Surrogate-model predictions

ZnO, interstitial H atom adjacent to Ga on the O site by ML-HSE06 (remark: shallow levels aren't counted) -> (+4/+2) defect level above the top of the valence band 0.44 eV
ZrSiO4 (I41/amd), Na on Si's site next to W on Zr's site by estimated HSE06 (remark: shallow levels aren't counted) -> (+2/+1) defect level above the top of the valence band 0.82 eV
anatase TiO2 (I41/amd), Sc on Ti's site next to interstitial K by ML-predicted HSE06 -> binding energy of the complex (positive = bound) for Fermi level at the conduction band minimum 0.15 eV
monoclinic ZrO₂ (P2₁/c), interstitial K atom adjacent to Ti on the Zr site by ML-predicted HSE06 -> binding energy of the complex (positive = bound) for Ti(Zr)[-1] + Kᵢ[+1] -> (Ti(Zr)-Kᵢ)[0] 0.71 eV